Estimates, from a fitted model

# ML-estimated volume per atom [Å³ per atom]; ML-estimated thermal conductivity k [W/(m K)]; ML-estimated volume modulus [GPa]; ML-estimated Debye temperature θ_D [K]
CsBeAs0.05P0.95O4, 14.26, 2.61, 55, 412
NiBa3Na5, 43.1, 3.99, 10.3, 131
KTb2Ag3Te5 (Cmcm), 29.8, 0.64, 37.0, 170
W4Fe2ClO12, 13.70, 3.00, 101, 331
AsPd3Sn2, 18.17, 15.8, 113, 223
Cs3SbOF6, 20.9, 0.55, 23.1, 169
Hg3Sn2Tl2Nd8Se12, 26.7, 0.57, 51, 186
Rb2Te3I4O20, 15.97, 1.19, 34.5, 247
Hf3Al2CuN, 15.42, 11.2, 170, 377
LaPb6IO7, 21.4, 0.93, 33.5, 172
KBH3C6F5, 12.27, 1.45, 11.5, 247
TiFe6Sn6, 16.59, 4.16, 115, 352
YCu2Si2, 15.70, 56, 114, 451
NdP5, 21.0, 3.65, 54, 331
Zn3Pt2Y, 17.13, 31.7, 132, 279
Ga4CsBr11, 33.7, 0.68, 10.7, 122
FeGaSr2NO3 (P4/nmm, No. 129), 13.57, 3.61, 122, 419
Ag4Al2Mg3Li2P6, 18.19, 1.73, 66, 336
Ho2Ag2Se3Cl2, 24.3, 0.67, 49.0, 197
ScCsCl4, 30.5, 1.02, 17.2, 186
Pb5CuS4Cl4O12, 17.60, 1.11, 35.5, 215
TiK2Ge3H2Se10, 25.8, 0.69, 17.4, 173
Ca2K2Se3O12, 15.58, 1.67, 35.6, 315
C5H6O7La, 10.28, 2.28, 28.1, 327